Surrogate-model predictions

β-Ga2O3 (C2/m, no. 12), K-vacancy pair (KGa–VO) by estimated DFT-HSE06 (remark: shallow levels aren't counted) -> transition level ε(0/-2) measured from the VBM 3.8 eV
α-quartz SiO2 (P3221), P on O's site next to Sn on Si's site by ML-predicted DFT-HSE06 (remark: shallow levels aren't counted) -> transition level ε(+1/0) measured from the VBM 2.97 eV
wurtzite BeO (P63mc), Li on Be's site next to interstitial N by ML-predicted DFT-HSE06 (remark: shallow levels aren't counted) -> transition level ε(+1/0) measured from the VBM 2.05 eV
4H-SiC, Ag-B pair (AgC–BSi) by ML-estimated DFT-HSE06 (remark: shallow levels aren't counted) -> transition level ε(-1/-2) measured from the VBM 2.19 eV
MgO (Fm-3m), Ca on Mg's site next to a vacancy of Mg by ML-estimated DFT-HSE06 (remark: shallow levels aren't counted) -> transition level ε(+2/+1) measured from the VBM 0 eV
α-Al2O3, vacancy-Li pair (V_Al–Li_i) by ML-estimated DFT-HSE06 (remark: shallow levels aren't counted) -> transition level ε(+3/+2) measured from the VBM 0.1 eV
Si, Co-Mn pair (Co_i–Mn_i) by surrogate DFT-HSE06 (remark: shallow levels aren't counted) -> transition level ε(+1/0) measured from the VBM 0.81 eV
baddeleyite-type HfO2, Si-Fe pair (Si_O–Fe_i) by ML-estimated DFT-HSE06 (remark: shallow levels aren't counted) -> transition level ε(+6/+5) measured from the VBM 1.99 eV
monoclinic ZrO2 (P21/c), Mo on Zr's site next to Nb on Zr's site by ML-estimated DFT-HSE06 (remark: shallow levels aren't counted) -> transition level ε(-1/-2) measured from the VBM 4.7 eV
rutile SnO2 (P4_2/mnm, no. 136), F-Mn pair (F_O–Mn_i) by surrogate DFT-HSE06 (remark: shallow levels aren't counted) -> transition level ε(+3/+2) measured from the VBM 1.7 eV
beta-Si3N4 (P6_3/m, no. 176), vacancy-Mn pair (V_N–Mn_i) by surrogate DFT-HSE06 (remark: shallow levels aren't counted) -> transition level ε(+1/0) measured from the VBM 2.35 eV
HfZrO4 (Pc), N on O's site next to a vacancy of Hf, an ordered alloy by ML-predicted DFT-HSE06 (remark: shallow levels aren't counted) -> transition level ε(-3/-5) measured from the VBM 3.03 eV